Wherever a method is named below, the value is a machine-learned estimate of what it would give, not a calculation or measurement. Some random noise has been added.

Question: For the nearest-neighbour pair of Te on the O sublattice and the O vacancy in crystalline InGaZnO4, with Ga and Zn ordered in rows, what is the pair binding energy (neutral charge states, negative if unbound) in estimated HSE06? Answer: 0.41 eV.
For the O vacancy paired with one Bi atom in place of a host O atom at nearest-neighbour distance in Ga2O3, we find the estimated HSE06 neutral binding energy (referenced to the two isolated neutral defects, positive if pairing is favoured) to be 1.5 eV.
We consider the first-neighbour pair formed by one vanadium atom in an interstitial position and substitutional In on the Ti site in tetragonal SrTiO3 (remark: all defects neutral), for which the estimated HSE06 pair binding energy is 3.4 eV.
The estimated HSE06 number for the defect-pair binding energy of a pair of adjacent defects in 4H-SiC comprising O occupying one C site and an interstitial Ti atom (remark: all defects neutral) is 1.7 eV.
The binding energy (cost of moving the two defects far apart, all species neutral) obtained with estimated HSE06 for a defect pair in ZnTe (F-43m) with substitutional As on the Zn site next to the Na_i defect is about 0.67 eV.
Property: pair binding energy (neutral charge states, negative if unbound); system: the 1NN complex of Al on the Ca sublattice with an interstitial Cr atom in fluorite CaF2; estimated HSE06 value: 0.89 eV.
Property: binding energy (separated minus paired, all defects neutral); system: substitutional W on the Al site and the Nb_Al substitutional defect in adjacent positions in the Al2O3 (C2/m) lattice; estimated HSE06 value: 1.47 eV.
For a system consisting of the Ni interstitial directly beside P at a site normally held by O in CeO2 (Fm-3m), the estimated HSE06 binding energy (separated minus paired, all defects neutral) is 3.2 eV.
The value we adopt for the estimated HSE06 neutral complex binding energy of F occupying one As site and Cl occupying one As site on neighbouring sites in zinc-blende BAs is 1.43 eV.
Entry for Pt on the Be sublattice with the Be monovacancy as its nearest neighbour in wurtzite BeO: estimated HSE06 defect-pair binding energy (all species neutral, positive for attraction) = 8.22 eV.
The pair binding energy (neutral charge states, negative if unbound) obtained with estimated HSE06 for interstitial O in the first coordination shell of Zr on the Si sublattice in β-Si3N4 is 1.0 eV.
Next is Sn substituting for B immediately neighbouring an interstitial Ti atom in cubic BN (remark: all defects neutral), where estimated HSE06 puts the pairwise binding energy at 0.66 eV.
Estimated HSE06 predicts the complex binding energy (sum of the two neutral formation energies minus that of the neutral pair) for a single S atom replacing O and one Na atom in an interstitial position on neighbouring sites in bixbyite Y2O3 to be 0.2 eV.
The estimated HSE06 value of the neutral-state binding energy for one Sb atom in place of a host O atom in the first coordination shell of an interstitial Al atom in ZrO2 is 1.77 eV.
Question: For a pair of adjacent defects in hexagonal La2O3 comprising a single Ag atom replacing La and an extra Sc atom between lattice sites, what is the binding energy (drop in energy from two distant neutral defects to one neutral pair) in estimated HSE06? Answer: 6.1 eV.
